A fitted model's guesses (not calculations).

Crystal	Space group	Case	Theory	Remark	Result
Sr5Te3O14	Cmce	(110) surface, from the bulk band edges	ML-DFT-HSE06	-	valence band maximum below the vacuum level 6.26 eV
LaBi3Te6	P21/m	Mg on La's site, in the growth that favours it most	ML-r2SCAN+rVV10 with HSE06 band edges	further charges may be stable	formation energy with the Fermi level at midgap 0.73 eV
InAsP (P fraction 0.6875)/In0.6875Ga0.3125As0.6875Sb0.3125 grown on InP(001)	-	-	ML-HSE06 + SOC	this method failed a lab check	barrier height for electrons going from InAs0.3125P0.6875 to In0.6875Ga0.3125As0.6875Sb0.3125 -0.12 eV
InP (110) [F-43m]/GeAsSe (001) [Pnna] heterojunction	-	-	ML-r2SCAN+rVV10 with HSE06 band edges	-	barrier height for holes going from InP to GeAsSe 0.68 eV